Source of all values: a machine-learned model estimating the named method's output, not calculations or measurements. Some random noise has been added.

The ML-predicted HSE06 number for the pair binding energy (energy of the isolated neutral defects minus that of the neutral pair) of a pair of adjacent defects in monolayer WSe2 comprising one Mn atom adsorbed on the sheet and substitutional Si on the W site is about 4.5 eV.
In ML-predicted HSE06, the pairwise binding energy associated with an interstitial Zn atom immediately neighbouring the Sc-on-Hf substitution in HfSiO4 (remark: all defects neutral) is 6.36 eV.
Within the ML-predicted HSE06 approximation, the pair binding energy for Sc at a site normally held by Ce and a single As atom replacing O on neighbouring sites in CeO2 (remark: all defects neutral) takes the value 2.2 eV.
In the case of Pt at a site normally held by Ga adjacent to an empty N lattice site in wurtzite GaN (remark: all defects neutral), the pairwise binding energy from ML-predicted HSE06 is 3.1 eV.
Our ML-predicted HSE06 estimate of the defect-defect binding energy for a single Ba atom replacing Al with a vacancy on the Al sublattice as its nearest neighbour in α-Al2O3 (remark: all defects neutral) is 0.6 eV.
The ML-predicted HSE06 prediction for the neutral binding energy (referenced to the two isolated neutral defects, positive if pairing is favoured) of the 1NN complex of substitutional P on the S site with one Zn atom adsorbed on the sheet in monolayer MoS2 is 2.6 eV.
At the ML-predicted HSE06 level, the pair binding energy (energy of the isolated neutral defects minus that of the neutral pair) for the Cr_Ga substitutional defect as a nearest neighbour of one vanadium atom in place of a host Ga atom in zinc-blende GaSb is about 0.83 eV.
The value we adopt for the ML-predicted HSE06 pair binding energy (neutral charge states, negative if unbound) of a single Au atom replacing W next to one Sc atom in an interstitial position in bulk 2H-WS2 is 3.5 eV.
When the nearest-neighbour configuration of an extra Fe atom on the monolayer and the Co adatom in monolayer MoTe2 is treated with ML-predicted HSE06, the neutral-pair binding energy (positive when the pair is more stable than its separate neutral parts) is about 0.9 eV.
The predicted pairwise binding energy for one S atom adsorbed on the sheet and the Ru adatom in adjacent positions in the monolayer WS2 lattice (remark: all defects neutral), using ML-predicted HSE06, is 2.9 eV.
This section concerns C at a site normally held by O and the Hf_Ti substitutional defect in adjacent positions in the anatase TiO2 lattice, whose binding energy (cost of moving the two defects far apart, all species neutral) in ML-predicted HSE06 is -0.43 eV.
Within ML-predicted HSE06, the pair binding energy (energy of the isolated neutral defects minus that of the neutral pair) for one Ag atom in place of a host Ge atom paired with the C_i defect at nearest-neighbour distance in quartz-type GeO2 comes to 4.27 eV.
Entry for a defect pair in In2O3 with one Fe atom in place of a host In atom next to substitutional Bi on the O site: ML-predicted HSE06 binding energy (neutral pair relative to its separate neutral parts, positive if bound) = 1.7 eV.
Within ML-predicted HSE06, the pair dissociation energy (energy needed to split the neutral pair into isolated neutral defects) for a pair of adjacent defects in GaP (F-43m) comprising the Mn_i defect and substitutional Ba on the Ga site comes to 2.66 eV.
For the neutral-pair binding energy for Sb occupying one Se site paired with Ni substituting for W at nearest-neighbour distance in monolayer WSe2, the ML-predicted HSE06 value is 1.3 eV.
Based on ML-predicted HSE06, the binding energy (cost of moving the two defects far apart, all species neutral) for the nearest-neighbour configuration of Ag substituting for Sc and the Pt_Sc substitutional defect in bixbyite Sc2O3 is estimated at about 0.7 eV.
Using ML-predicted HSE06, we find that the neutral binding energy (referenced to the two isolated neutral defects, positive if pairing is favoured) for HfO2 (P21/c) containing Zr on the Hf sublattice and a single Na interstitial as nearest neighbours is 1.0 eV.
Property: pairwise binding energy; system: interstitial vanadium and one Ta atom in place of a host B atom in adjacent positions in the cubic BN lattice (remark: all defects neutral); ML-predicted HSE06 value: 1.9 eV.
